## AuLaSb (No. 42)
ML-r²SCAN results
rigidity modulus: 33.7 GPa

## Mn4NiAlSi4 (P4mm), (110) surface
ML-r²SCAN results
electron work function: 4.55 eV

## AlP (No. 216), Mg-on-Al substitution
an ML model of the study of a defect (r2SCAN, against HSE06's band edges, with one trapped carrier's self-interaction removed) results
remark: further charges may be stable
ΔE_f of the defect at midgap under optimal growth conditions for its formation: 0.83 eV

## P2ScTi (No. 166)
ML-r2SCAN+rVV10 results
predicted bandgap energy: 0.00 eV

## Y(0001)–1L PbI2 interface
ML-r2SCAN+rVV10 with HSE06 band edges results
remark: this method failed a lab check
n-type barrier height: 1.20 eV

## Ge3O8Ti (No. 154), H interstitial, in the growth regime where the defect forms most readily
ML-r2SCAN with HSE06 band edges results
remark: further charges may be stable
defect formation energy E^f for a mid-gap Fermi level: 0.17 eV

## BHf2In (No. 166)
ML-r²SCAN results
free-carrier plasma frequency: 4.53 eV

## Mn2Ti (No. 180)
ML-r²SCAN results
mean linear CTE at 300 K: 12.2 ppm/K